Estimates, from a fitted model

For each compound: ML-estimated volume per atom [Å³]; ML-estimated thermal conductivity [W/(m K)]; ML-estimated formation enthalpy [eV/atom]
AsBaFHNaS4, 21.9 0.8 -1.28
SrBO5N, 11.75 1.8 -1.91
Gd3BiO7, 14.12 1.5 -2.98
KSn2Cl5, 28.4 0.63 -1.40
La3V2Al18, 18.72 6.9 -0.34
Rb3AlSb2 (P-1, no. 2), 40.1 0.8 -0.54
CdCl2O10, 15.81 1.5 -0.19
YRh3Zr, 17.25 21 -0.85
K3LuSi3H2O10, 13.73 1.5 -2.76
H8RuN2F6, 8.62 2.0 -1.27
Hg4Te2PbO10, 15.13 0.9 -0.89
RbNaV2O6, 15.88 1.7 -2.42
Ca9H4ON2S2, 17.30 3.3 -1.45
Cs3Cd2MgCl9, 28.1 0.9 -2.00
SmCu0.39Ni0.39Bi2.08, 25.3 11 -0.60
BaNaAu9O15, 13.80 3.5 -0.55
ErCo4Pt8 (I4/mmm, no. 139), 14.74 24 -0.33
SrAl4S7, 22.2 1.3 -1.58
CdPb2C2O6F2, 13.25 1.0 -1.68
MnH7SeO6 (Pc, no. 7), 9.69 1.4 -1.12
SrAlSi4N5O3, 12.14 5.0 -2.05
Ti3Sn, 17.93 9 -0.38
TbNb6Sn5, 20.8 6.5 -0.37
Ba4ScHO6, 17.04 1.2 -3.00